Approximate values: calculated results with some random noise added.

For Al on Hf's site next to interstitial H in monoclinic HfO2 (P21/c), the transition level (0/2−) above Ev at the approximate r²SCAN level of theory is 3.5 eV.
Approximate r2SCAN+rVV10 with HSE06 band edges Schottky barrier to the conduction band for a Ru (10-11) contact to 1L WSe2 (remark: this method failed a lab check: a barrier's change between two contacts, against spectra): 1.05 eV.
Result for Rh/SiO2 (remark: a learned potential made the glass), approximate r²SCAN level, work of separation W_sep without relaxation: about 0.4 J m-2.
Result for a GeAsSe (001) (Pnna)/ScAlN2 (010) (Pmc2_1) [wurtzite (10-10)] stack, approximate r2SCAN+rVV10 with HSE06 band edges level, barrier height for electrons going from ScAlN2 to GeAsSe: about -1.54 eV.
The segregation energy per point defect obtained with approximate r²SCAN for a 2-fold supercell of the molybdenum Σ3(111) grain boundary containing interstitial carbon at position 3 is -1.07 eV.
Approximate HSE06 | a substitutional Si atom neighboring a substitutional S atom (Si_Ge–S_Ge) in Ge | complex binding energy for neutral defects (energy cost of separating the pair) | about -0.21 eV
Method: approximate HSE06; property: transition level (+/−) above Ev; structure: the Mg vacancy neighboring a N dopant on an O site (V_Mg–N_O) in MgO (remark: N_O–v_Mg can rearrange into a lower defect); value: about 1.7 eV.
Based on approximate r²SCAN, the energy at the Ga site in the second atomic layer of GaAs relative to the main interface site for In in place of Al or Ga at the interface of Al0.5Ga0.5As on GaAs(001) (1.56×10¹⁴ per cm²) is estimated at 0.0 eV.
According to approximate r2SCAN+rVV10, the ideal work of separation (unrelaxed) for an AuIn2 (111) contact to 1L WSSe (Se side down) equals about 0.23 J m-2.
What does approximate HSE06 give for the 3D migration barrier of V_O-mediated C_O diffusion in ZnO (q=0)? 2.0 eV.
Going by approximate r2SCAN+rVV10 with HSE06 band edges, the barrier height for electrons going from HfS2 to In2Se3-tet for In2Se3-tet/HfS2 bilayer should be about 0.68 eV.
The value we adopt for the approximate r2SCAN (VASP, relaxed, k points: 6) bulk-to-site segregation energy of the aluminum impurity occupying germanium site 3 in plane 5, surrounded by 1 Ge and 3 Si, at an amorphous Ti0.33(Si,Ge)0.67 contact on Si0.5Ge0.5 (sample 4) is -0.2 eV.
We report the approximate r2SCAN+rVV10 with HSE06 band edges barrier height for holes going from HfSe2 to MoS2 for MoS2/HfSe2 bilayer (remark: this method failed a lab check: barrier for holes) as -0.10 eV.
With the approximate HSE06 functional, the maximum E_saddle among steps that move the dopant for S migration by the vacancy mechanism in Y2O3 (Ia-3, bixbyite, on O's site, paired with a vacancy of O, charge 0) (remark: At the highest saddle the closed shell isn't the lowest electronic state) works out to about 2.5 eV.
We consider Nb on Zr's site next to a vacancy of O in monoclinic ZrO2 (P21/c), for which the approximate HSE06 acceptor level (0/−) above Ev is 4.19 eV.
Within approximate HSE06 + spin-orbit coupling, the bulk-to-site segregation energy for the Ge-site As impurity in the a-Ti0.33(Si,Ge)0.67 contact layer on Si0.5Ge0.5 (sample 3, site 3, coordination shell: 4 Ti, 2 Si) comes to about -1.31 eV.
